Machine-learning estimates for real and hypothetical materials (not simulated directly)

When the Al$_x$Ga$_{1-x}$Sb (x = 0.375)–In$_{0.875}$Al$_{0.125}$As$_{0.875}$Sb$_{0.125}$ heterointerface, coherently strained to (110)-oriented GaSb is calculated with ML-HSE06 + SOC (remark: this method failed a lab check), the conduction-band edge of In$_{0.875}$Al$_{0.125}$As$_{0.875}$Sb$_{0.125}$ above that of Al$_{0.375}$Ga$_{0.625}$Sb is -1.10 eV.